A fitted model's guesses for materials that may not exist.

Calculations on K2Hf4Ta2N9 in C2/m with ML-r²SCAN+rVV10 yield an unscreened plasma frequency of 2.51 eV.
With ML-r2SCAN, we obtain for Bi2NbTi8 in No. 12 a B0 of 103 GPa.
Calculations on NaS7Sc6SiTh2 in No. 129 with ML-r2SCAN yield a B0 of 90 GPa.
With an ML model of the study of a defect (r²SCAN+rVV10, against HSE06's band edges), we obtain for a Mn interstitial defect in GeP in No. 12 (remark: further charges may be stable) an energy of formation of the defect with the Fermi energy at the gap centre, in the growth limit that favours it of 1.84 eV.